ScTiCaB6 (P63/mmc) by ML-r2SCAN meta-GGA -> estimated band gap 0.00 eV
Cu(111)/KBr(110) interface by ML-r2SCAN+rVV10 with HSE06 band edges -> electron barrier 2.30 eV